- amorphous Al55As27Sc11Ti7 oxide: ML-r2SCAN (remark: a learned potential made the glass) energy of formation -2.87 eV/atom
- Cu2AgZn3 in Immm: ML-r2SCAN bulk elastic modulus 120 GPa
- YB<sub>2</sub> in contact with GaSb(110): ML-r2SCAN γ<sub>int</sub> 0.61 J/m2
- ScTa3O9 in P21/m: ML-r2SCAN bulk elastic modulus 142 GPa
- Li<sub>2</sub>GeO<sub>3</sub> in Cmc2<sub>1</sub>, substitutional N impurity at the O site: ML-HSE06 (remark: further charges may be stable) transition level ε(0/-1) measured from the VBM 2.33 eV
- LaSc<sub>2</sub>Rh in Pnma: ML-r2SCAN ħω_p 1.75 eV
- Y<sub>2</sub>Au in contact with Ga<sub>2</sub>AsSb(001): ML-r2SCAN with HSE06 band edges (remark: this method failed a lab check) n-SBH -0.22 eV
- amorphous Si89Y11 oxynitride with 17% N: ML-HSE06 (remark: a learned potential made the glass) predicted electronic gap counting tail states 4.86 eV
- amorphous SiO2/HfO2 with an oxide layer of 75% Nd and 25% Lu: ML-r2SCAN (remark: a learned potential made the glass; this method failed a lab check; the HfO2 is largely crystalline) gate threshold voltage shift -0.497 V
- crystalline YZrN2 on amorphous ZrO2: ML-r2SCAN (remark: a learned potential made the glass) work of adhesion W<sub>ad</sub> for rigid separation 2.64 J/m2
- R-3m Th3N4(0001) on Fd-3m Si(110), fit 4: ML-r2SCAN+rVV10 with HSE06 band edges valence band step from the substrate to the film -0.76 eV
- Y<sub>3</sub>RhPt<sub>2</sub>ZnGe<sub>2</sub> in Amm2: ML-r2SCAN ħω_p 3.68 eV